Surrogate-model predictions

formula, symmetry, case, method, remark, result
ferroelectric orthorhombic HfO2, -, 1NN complex of a vacant Hf site with La substituting for Hf, ML-predicted HSE06, -, neutral complex dissociation energy 1.28 eV
hexagonal La2O3, P-3m1, complex of one O atom in place of a host La atom and a single Li atom replacing La at nearest-neighbour separation, estimated HSE06, -, charge-neutral pair binding energy 2.29 eV
zircon-type HfSiO4, -, Lu_Hf-V_Si pair, ML-HSE06, -, binding energy in the neutral charge state 0.96 eV
α-quartz SiO2, -, N occupying one O site as a nearest neighbour of one N atom in an interstitial position, estimated HSE06, shallow levels aren't counted, energy of the +1/0 transition above the valence band top 2.74 eV
wurtzite AlN, P63mc, W at a site normally held by Al as a nearest neighbour of the Si-on-Al substitution, ML-HSE06, shallow levels aren't counted, thermodynamic +4/+3 level above the valence band 0.96 eV
silicon, -, extra O atom between lattice sites paired with interstitial Co at nearest-neighbour distance, estimated HSE06, -, complex binding energy for total charge +1 0.41 eV
α-Al2O3, -, Ca_Al-Te_O pair, ML-HSE06, -, binding energy (positive if they attract) (Fermi level at mid-gap) 0.41 eV
bulk hexagonal BN, -, complex of Ca on the B sublattice and an extra F atom between lattice sites at nearest-neighbour separation, ML-predicted HSE06, -, energy released by the reaction Ca_B(+1) + F_i(-1) → Ca_B–F_i(0) 3.1 eV
monoclinic ZrO2, -, Cd occupying one Zr site and a single Ba atom replacing Zr on neighbouring sites, surrogate HSE06, -, binding energy (positive if they attract) (between neutral defects) 1.24 eV
diamond, -, first-neighbour pair formed by F at an interstitial site and the H_i defect, surrogate HSE06, shallow levels aren't counted, transition level above valence band (0/-1) 3.65 eV
beta-Ga2O3, -, Be on Ga's site next to interstitial Cu, estimated HSE06, -, pair binding energy at total charge +2 1 eV
GaSb-I, -, first-neighbour pair formed by As occupying one Ga site and the Cd_Ga substitutional defect, estimated HSE06, -, neutral binding energy 0.71 eV
β-Si3N4, -, Sc on Si's site next to interstitial Na, ML-predicted HSE06, shallow levels aren't counted, transition level below conduction band (+1/0) 5.69 eV
fluorite CaF2, -, Te_F-Te_F complex, ML-estimated HSE06, shallow levels aren't counted, CBM-referenced depth of ε(+7/+6) 9.19 eV
4H-SiC, P63mc, nearest-neighbour configuration of Ag substituting for Si and Sc at a site normally held by Si, ML-predicted HSE06, -, binding energy (positive if they attract) (Ag_Si(-1) + Sc_Si(-1) → Ag_Si–Sc_Si(-2)) -0.23 eV
wurtzite GaN, -, B_Ga substitution paired with a Hf_Ga substitution, surrogate HSE06, -, neutral-state association energy 0.16 eV
rutile TiO2, P42/mnm, Ga on O's site next to Mn on Ti's site, ML-predicted HSE06, -, reaction energy gain for Ga_O(+3) + Mn_Ti(-1) → Ga_O–Mn_Ti(+2) 0.77 eV
zinc-blende GaAs, F-43m, La on Ga's site next to Sn on Ga's site, ML-predicted HSE06, -, binding energy for La_Ga(0) + Sn_Ga(+1) → La_Ga–Sn_Ga(+1) -0.01 eV
ZnS, -, "Sn(i) [+2], zinc-blende", ML-predicted r2SCAN, -, migration barrier 1.07 eV
tungstenite (WS2), P63/mmc, Cu_i interstitial beside Mo at a W site, ML-HSE06, -, pair binding energy (Mo_W(0) + Cu_i(+1) → Mo_W–Cu_i(+1)) -0.01 eV
YF3, -, "-1 state of Bi interstitial, orthorhombic", surrogate r2SCAN, -, rate-limiting migration barrier 0.83 eV